{"formula": "Mg2AlN2", "sg": "P-3m1", "xc": "ML-r2SCAN, quasi-harmonic to first order", "direction-averaged linear expansion coefficient αL(300 K) computed with the r2SCAN functional [10⁻⁶/K]": 11.5}
{"formula": "ordered Sc2Al0.5Ga0.5Te0.5Se0.5", "sg": "R-3m", "xc": "ML-r2SCAN, quasi-harmonic to first order", "direction-averaged linear expansion coefficient αL(300 K) computed with the r2SCAN functional [10⁻⁶/K]": 12.2}
{"formula": "Li8PuZn12Te9S9", "sg": "C2", "xc": "ML-r2SCAN+rVV10", "average linear thermal expansion coefficient at 300 K [10⁻⁶/K]": 9.4}
{"formula": "MgLa2N3", "sg": "P-3m1", "xc": "ML-r2SCAN, quasi-harmonic to first order", "direction-averaged linear expansion coefficient αL(300 K) computed with the r2SCAN functional [10⁻⁶/K]": 13.6}
{"formula": "MgSiAs2", "sg": "I-42d", "xc": "ML-r2SCAN, quasi-harmonic to first order", "direction-averaged linear expansion coefficient αL(300 K) computed with the r2SCAN functional [10⁻⁶/K]": 4.9}
{"formula": "MgMoC2", "sg": "R-3m", "xc": "ML-r2SCAN, quasi-harmonic to first order", "direction-averaged linear expansion coefficient αL(300 K) computed with the r2SCAN functional [10⁻⁶/K]": 9.8}
{"formula": "YBi(BO3)2", "sg": "Pmn21", "xc": "ML-r2SCAN, quasi-harmonic to first order", "direction-averaged linear expansion coefficient αL(300 K) computed with the r2SCAN functional [10⁻⁶/K]": 6.5}
{"formula": "Sc7SiBi7S14O9", "sg": "C2/c", "xc": "ML-r2SCAN", "average linear thermal expansion coefficient at 300 K [10⁻⁶/K]": 11.0}
{"formula": "LuVSe3S", "sg": "C2/m", "xc": "ML-r2SCAN, quasi-harmonic to first order", "direction-averaged linear expansion coefficient αL(300 K) computed with the r2SCAN functional [10⁻⁶/K]": 17.1}
{"formula": "sodium ditungstate", "sg": "Cmce", "xc": "ML-r2SCAN, quasi-harmonic to first order", "direction-averaged linear expansion coefficient αL(300 K) computed with the r2SCAN functional [10⁻⁶/K]": 16.9}
{"formula": "Co2MnO5(OTl)", "sg": "Pmn21", "xc": "ML-r2SCAN, quasi-harmonic to first order", "direction-averaged linear expansion coefficient αL(300 K) computed with the r2SCAN functional [10⁻⁶/K]": 8.0}
{"formula": "K2Pb3F8", "sg": "C2/m", "xc": "ML-r2SCAN", "average linear thermal expansion coefficient at 300 K [10⁻⁶/K]": 23.7}
{"formula": "Hf2Co2SnSb", "sg": "P-4m2", "xc": "ML-r2SCAN, quasi-harmonic to first order", "direction-averaged linear expansion coefficient αL(300 K) computed with the r2SCAN functional [10⁻⁶/K]": 8.1}
{"formula": "ordered Zn0.125Mg0.875Ba2", "sg": "P6/mmm", "xc": "ML-r2SCAN, quasi-harmonic to first order", "direction-averaged linear expansion coefficient αL(300 K) computed with the r2SCAN functional [10⁻⁶/K]": 21.2}
{"formula": "Nb3Mo4", "sg": "R-3", "xc": "ML-r2SCAN, quasi-harmonic to first order", "direction-averaged linear expansion coefficient αL(300 K) computed with the r2SCAN functional [10⁻⁶/K]": 5.7}
{"formula": "CaLa3Sb2Mo6", "sg": "P-42m", "xc": "ML-r2SCAN+rVV10, quasi-harmonic to first order", "direction-averaged linear expansion coefficient αL(300 K) computed with the r2SCAN functional [10⁻⁶/K]": 8.4}
{"formula": "Hf5Ta8Al11Ag6C5", "sg": "C2/m", "xc": "ML-r2SCAN", "average linear thermal expansion coefficient at 300 K [10⁻⁶/K]": 8.2}
{"formula": "MnIr3", "sg": "Pm-3m", "xc": "ML-r2SCAN", "average linear thermal expansion coefficient at 300 K [10⁻⁶/K]": 8.5}
{"formula": "AlBi8O17", "sg": "P2221", "xc": "ML-r2SCAN", "average linear thermal expansion coefficient at 300 K [10⁻⁶/K]": 7.9}
{"formula": "ZrSc7Ta2Ti9N16", "sg": "Pmc21", "xc": "ML-r2SCAN, quasi-harmonic to first order", "direction-averaged linear expansion coefficient αL(300 K) computed with the r2SCAN functional [10⁻⁶/K]": 6.7}
{"formula": "Mg2Mn3Rh20", "sg": "Cmmm", "xc": "ML-r2SCAN, quasi-harmonic to first order", "direction-averaged linear expansion coefficient αL(300 K) computed with the r2SCAN functional [10⁻⁶/K]": 9.8}
{"formula": "Li2Fe3WO8", "sg": "C2", "xc": "ML-r2SCAN+U", "average linear thermal expansion coefficient at 300 K [10⁻⁶/K]": 11.3}
{"formula": "Mo2GaN", "sg": "I4/mmm", "xc": "ML-r2SCAN, quasi-harmonic to first order", "direction-averaged linear expansion coefficient αL(300 K) computed with the r2SCAN functional [10⁻⁶/K]": 8.5}
{"formula": "LiGeB3", "sg": "Pa-3", "xc": "ML-r2SCAN, quasi-harmonic to first order", "direction-averaged linear expansion coefficient αL(300 K) computed with the r2SCAN functional [10⁻⁶/K]": 10.8}
{"formula": "Ag6AuIn", "sg": "P-6m2", "xc": "ML-r2SCAN, quasi-harmonic to first order", "direction-averaged linear expansion coefficient αL(300 K) computed with the r2SCAN functional [10⁻⁶/K]": 21.4}
{"formula": "K2PO2N", "sg": "Cmcm", "xc": "ML-r2SCAN, quasi-harmonic to first order", "direction-averaged linear expansion coefficient αL(300 K) computed with the r2SCAN functional [10⁻⁶/K]": 22.0}
{"formula": "Tm4SnSe3", "sg": "I4/mmm", "xc": "ML-r2SCAN+rVV10", "average linear thermal expansion coefficient at 300 K [10⁻⁶/K]": 11.5}
{"formula": "Ti9Mn3Te16", "sg": "Cmm2", "xc": "ML-r2SCAN, quasi-harmonic to first order", "direction-averaged linear expansion coefficient αL(300 K) computed with the r2SCAN functional [10⁻⁶/K]": 13.5}
{"formula": "Ta4V3Cr4Ir6Ru3", "sg": "Cm", "xc": "ML-r2SCAN, quasi-harmonic to first order", "direction-averaged linear expansion coefficient αL(300 K) computed with the r2SCAN functional [10⁻⁶/K]": 6.8}
{"formula": "Sc5Ge3B", "sg": "P63/mcm", "xc": "ML-r2SCAN, quasi-harmonic to first order", "direction-averaged linear expansion coefficient αL(300 K) computed with the r2SCAN functional [10⁻⁶/K]": 11.0}
{"formula": "discandium carbide", "sg": "P-31m", "xc": "ML-r2SCAN, quasi-harmonic to first order", "direction-averaged linear expansion coefficient αL(300 K) computed with the r2SCAN functional [10⁻⁶/K]": 7.3}
{"formula": "MgAlAu3", "sg": "Pm", "xc": "ML-r2SCAN, quasi-harmonic to first order", "direction-averaged linear expansion coefficient αL(300 K) computed with the r2SCAN functional [10⁻⁶/K]": 16.9}